| compound | space group | method | electron polaron mass [m_e] |
|---|---|---|---|
| Be₃PN | P2/m | ML-r²SCAN | 0.390 |
| OsLiCl₆ | C2/m | ML-r2SCAN+rVV10 and r2SCAN | 4.4 |
| In₂Cd₃Se₆ | R3 | ML-r²SCAN | 0.140 |
| Ga₂Ac₂O₇ | Pmn2₁ | ML-r²SCAN | 1.81 |
| GdCsF₄ | Pmma | ML-r²SCAN | 14.0 |
| DyNaO₂ | P2₁/c | ML-r²SCAN | 0.62 |
| NiBa₂TeO₆ | P2₁/c | ML-r²SCAN | 0.82 |
| PaLa₃O₇ | Pnnm | ML-r²SCAN | 13.4 |
| TbO₂Li | P2₁/m | ML-r²SCAN | 1.29 |
| NbCa₃As₃O | Pnma | ML-r2SCAN+rVV10 and r2SCAN | 1.09 |
| SrCd3O4 | I-42m | ML-r²SCAN | 0.206 |
| GaNbPbO₅ | C2/c | ML-r²SCAN | 2.74 |
| CaSeO₃ | P2₁/c | ML-r²SCAN | 5.0 |
| Mg₂PN₃ | Cmce | ML-r²SCAN | 0.56 |
| La₄O₄BiC₂ | R3 | ML-r²SCAN | 2.72 |
| Sr₃As₆O₆N₈ | P3̄ | ML-r²SCAN | 0.82 |